Estimates for ideal, clean interfaces

Calculations on C2/m Nb6C5(11-1) on Fm-3m DyH2(111) with surrogate r2SCAN+rVV10 yield a work of separation of 2.4 J/m2. Calculations on I4/mcm Mo2B(101) on Pm-3n Nb3Te(111) with surrogate r2SCAN+rVV10 yield a work of separation of 4.77 J/m2. Calculations on Pnma BaSi2O5(100) on P-3m1 SrMg2As2(0001) with surrogate r2SCAN+rVV10 yield a work of separation of 0.66 J/m2. Calculations on I4/mmm La2BiO2(103) on R-3m RbTbS2(10-14) with surrogate r2SCAN+rVV10 (remark: this method failed a lab check: work of separation) yield a work of separation of 1.1 J/m2. Calculations on a Cmc2₁ WP₂ (021)/Fm3̄m TiC (100) stack with surrogate r2SCAN+rVV10 yield a work of separation of 1.63 J/m2. With surrogate r2SCAN+rVV10, we obtain for an I4/mmm TiGa₃ (001)/R3̄m LiPb (112̄0) stack a work of separation of 1.53 J/m2. With surrogate r2SCAN+rVV10, we obtain for an Ibam V₆Si₅ (011)/P3̄m1 Sc₂C (0001) stack a work of separation of 2.99 J/m2. With surrogate r2SCAN+rVV10, we obtain for a Cmcm InPO₄ (011)/Cm AlGa₃N₄ (010) [wurtzite (11-20)] stack a work of separation of 1.42 J/m2. With surrogate r2SCAN+rVV10, we obtain for Al (001) bonded to N-terminated MoN (112̄0) (remark: this method has passed no lab check, and failed one on pairs that react) a work of separation of 1.97 J/m2. Calculations on a Fd3̄m Pd₁₃Te₃ (111)/P6/mmm YCu₅ (0001) stack with surrogate r2SCAN+rVV10 yield a work of separation of 3.71 J/m2. Calculations on a Fm3̄m YSe (100)/Pnma NdScO₃ (101) stack with surrogate r2SCAN+rVV10 (remark: this method failed a lab check: work of separation) yield a work of separation of 1.43 J/m2. With surrogate r2SCAN+rVV10, we obtain for Pm-3m NbIr3(100) on P63/mmc Cd(0001) a work of separation of 3.23 J/m2. With surrogate r2SCAN+rVV10, we obtain for a P6₃/mmc Os (0001)/C2/m TaAs₂ (201̄) stack a work of separation of 3.3 J/m2. With surrogate r2SCAN+rVV10, we obtain for a Fd3̄m YNi₂ (110)/I4₁/a SrMoO₄ (112) stack (remark: this method failed a lab check: work of separation) a work of separation of 1.54 J/m2. With surrogate r2SCAN+rVV10, we obtain for Sc (0001) bonded to Sn-terminated SrSnO₃ (010) (remark: this method failed a lab check: a work of adhesion's change between two substrates) a work of separation of 5.75 J/m2. With surrogate r2SCAN+rVV10, we obtain for a P4₂/mnm CoGa₃ (001)/P4₂/nmc HgI₂ (001) stack (remark: this method failed a lab check: work of separation) a work of separation of 0.82 J/m2. Calculations on an Im3̄m Fe (100)/P6₃/mmc Pt₂B (0001) stack with surrogate r2SCAN+rVV10 yield a work of separation of 3.69 J/m2. Calculations on a Fm3̄m PaN (111)/Fm3̄m Cu (110) stack with surrogate r2SCAN+rVV10 yield a work of separation of 3.25 J/m2. With surrogate r2SCAN+rVV10, we obtain for a Pm3̄m ScRh₃ (110)/R3̄m SnSb₂Te₄ (0001) stack (remark: this method failed a lab check: work of separation) a work of separation of 2.62 J/m2. With surrogate r2SCAN+rVV10, we obtain for I4/m Ti4O5(100) on Fm-3m Au(110) a work of separation of 2.29 J/m2. With surrogate r2SCAN+rVV10, we obtain for a P4/mmm MnPd (110)/I4/mmm Dy₂O₂Te (102) stack (remark: this method failed a lab check: work of separation) a work of separation of 1.64 J/m2. Calculations on an I4/m Nb₄N₅ (001)/Pm3̄m LaPd₃ (100) stack with surrogate r2SCAN+rVV10 yield a work of separation of 2.48 J/m2. With surrogate r2SCAN+rVV10, we obtain for a P4/mmm BaNb₄O₆ (001)/P4/mmm MnPt (001) stack a work of separation of 2.62 J/m2. With surrogate r2SCAN+rVV10, we obtain for an I4/mmm HfH₂ (112)/P6̄m2 WN (0001) stack a work of separation of 4.32 J/m2. With surrogate r2SCAN+rVV10, we obtain for a P3̄m1 Ni₂In₃ (101̄0)/P4/mmm TiAl (101) stack a work of separation of 2.83 J/m2. Calculations on a P3̄m1 Ni₂In₃ (101̄0)/Pm3̄m NbRh₃ (100) stack with surrogate r2SCAN+rVV10 yield a work of separation of 3.78 J/m2. With surrogate r2SCAN+rVV10, we obtain for Ag (001) bonded to ZrSi (111) (remark: this method has passed no lab check, and failed one on pairs that react) a work of separation of 2.17 J/m2. Calculations on a P6₃/mmc Nb₂AlC (0001)/P4/mbm Hf₃Si₂ (111) stack with surrogate r2SCAN+rVV10 yield a work of separation of 4.19 J/m2. Calculations on a Pnma PtGe (001)/P2₁3 OsSi (110) stack with surrogate r2SCAN+rVV10 (remark: this method failed a lab check: work of separation) yield a work of separation of 2.91 J/m2. Calculations on a Fm3̄m Au (100)/P4̄2₁c Pd₄S (110) stack with surrogate r2SCAN+rVV10 yield a work of separation of 2.98 J/m2. Calculations on a Fd3̄m LuRh₂ (111)/Pn3̄m SiC₂N₄ (111) stack with surrogate r2SCAN+rVV10 (remark: this method failed a lab check: work of separation) yield a work of separation of 1.96 J/m2. With surrogate r2SCAN+rVV10, we obtain for an Im3̄m Na (110)/Fm3̄m ErAs (100) stack a work of separation of 0.72 J/m2.